Estimated by a model fitted to DFT

ML-estimated r²SCAN+rVV10 gives cubic CoSi(110) grown on NaCl-type KI(110) (remark: this method failed a lab check: work of separation) a work of separation of 0.38 J/m².

ML-estimated r²SCAN+rVV10 predicts that body-centered cubic Ta(100) grown on tetragonal CuAu(101) has a work of separation of 3.78 J/m².

ML-estimated r²SCAN+rVV10 predicts that cubic LuMg(110) grown on cubic TiRu(111) has a work of separation of 3.81 J/m².

ML-estimated r²SCAN+rVV10 gives B1 LaBi(100) grown on α-CaF2(111) (remark: this method failed a lab check: work of separation) a work of separation of 0.48 J/m².

ML-estimated r²SCAN+rVV10 predicts that tetragonal TaAs(001) grown on NaCl-type LiI(100) (remark: this method failed a lab check: work of separation) has a work of separation of 0.79 J/m².

ML-estimated r²SCAN+rVV10 gives P21/c Pd7Se2(001) on Fd-3m LaRu2(110) a work of separation of 3.37 J/m².

ML-estimated r²SCAN+rVV10 predicts that P-3m1 Sb2Te(0001) on P63/mcm Zr5Al3C(0001) has a work of separation of 2.22 J/m².

ML-estimated r²SCAN+rVV10 gives P63/mcm Sc5Si3(10-10) on R-3m RbTbS2(10-14) (remark: this method failed a lab check: work of separation) a work of separation of 1.39 J/m².

ML-estimated r²SCAN+rVV10 gives hexagonal NbAu2(10-11) grown on trigonal BeF2(10-10) (remark: this method failed a lab check: work of separation) a work of separation of 1.04 J/m².

ML-estimated r²SCAN+rVV10 gives cubic TiIr3(110) grown on orthorhombic V3B4(001) a work of separation of 5.32 J/m².

ML-estimated r²SCAN+rVV10 gives trigonal Sc2C(01-11) grown on cubic Co2MnSi(110) a work of separation of 2.92 J/m².

ML-estimated r²SCAN+rVV10 predicts that trigonal GeO2(10-10) grown on tetragonal Sr4As2O(101) has a work of separation of 2.24 J/m².

ML-estimated r²SCAN+rVV10 predicts that monoclinic Ni3Sn4(20-1) grown on face-centered cubic Rh(111) has a work of separation of 3.49 J/m².

ML-estimated r²SCAN+rVV10 gives hexagonal C(0001) grown on monoclinic CuAl(11-2) a work of separation of 0.49 J/m².

ML-estimated r²SCAN+rVV10 predicts that an Au(111)/zinc blende-structured BN(110) stack (remark: this method failed its lab check) has a work of separation of 0.73 J/m².

ML-estimated r²SCAN+rVV10 gives a K(110)/YTaO4(−111) stack (remark: this method failed a lab check: a work of adhesion's change between two substrates) a work of separation of 0.61 J/m².

ML-estimated r²SCAN+rVV10 gives a Zn(0001)/Ca-terminated CaZrO3(010) stack (remark: this method failed a lab check: a work of adhesion's change between two substrates) a work of separation of 0.85 J/m².

ML-estimated r²SCAN+rVV10 predicts that orthorhombic YF3(111) grown on cubic Li2Te(110) has a work of separation of 1.01 J/m².

ML-estimated r²SCAN+rVV10 gives hexagonal Ta3AlC2(0001) grown on tetragonal Sn(100) a work of separation of 3.18 J/m².

ML-estimated r²SCAN+rVV10 gives scheelite HfGeO4(001) grown on cubic Tl2PtCl6(111) a work of separation of 0.29 J/m².

ML-estimated r²SCAN+rVV10 gives tetragonal MoSi2(110) grown on cubic PbTe(111) (remark: this method failed a lab check: work of separation) a work of separation of 1.13 J/m².

ML-estimated r²SCAN+rVV10 predicts that P63/mmc Mo2GaC(0001) on P63/mmc Ti3SiC2(10-12) has a work of separation of 4.86 J/m².

ML-estimated r²SCAN+rVV10 predicts that B1 MgO(100) grown on cubic SrF2(111) has a work of separation of 0.43 J/m².

ML-estimated r²SCAN+rVV10 predicts that a Ca(111)/RuO2(101) stack (remark: this method has passed no lab check, and failed one on pairs that react) has a work of separation of 3.43 J/m².